# Surrogate-model predictions for real and hypothetical materials

| compound | symmetry | system | functional | result |
|---|---|---|---|---|
| NaLiSbAsO6 | R3 | (0001) facet | ML-r2SCAN+rVV10 | ionization potential (IP) 6.08 eV |
| Pd2Ga3 | C2/c | - | ML-DFT (r2SCAN) | ΔHf -0.51 eV atom⁻¹ |
| Zr6Fe8CoPd2 | Pmmm | - | ML-DFT (r2SCAN) | ΔHf -0.20 eV atom⁻¹ |
| CrSn4 | Pnnm | - | ML-DFT (r2SCAN) | average linear thermal expansion coefficient at 300 K 16.9 ×10⁻⁶ K⁻¹ |